Estimates, from a fitted model

For each compound: ML-estimated formation enthalpy per atom [eV/atom]; ML-estimated thermal conductivity [W/(m K)]; ML-estimated Debye temperature [K]; ML-estimated atomic volume [Å³]; ML-estimated highest phonon frequency [cm^-1]
Au₃Ni is 0.04, 94, 196, 15.36, 189
Bi₄NaBO₈ is -1.6, 0.88, 249, 14.89, 1070
HClO₄ [Pnma, orthorhombic] is -0.26, 2.01, 249, 12.52, 2270
AlGd₃K₃F₁₅ is -4.0, 2.03, 325, 14.50, 546
stannic sulfite (Sn(SO₃)₂) is -1.4, 3.17, 241, 14.91, 1124
Na3TeO3N [Pmn21] is -1.3, 1.59, 304, 15.30, 964
F₄SRe₄ [Pca2₁, orthorhombic] is -1.2, 4.72, 246, 14.87, 606
Zr₀.₁Hf₀.₉N₀.₉₄ is -1.9, 52, 444, 11.69, 535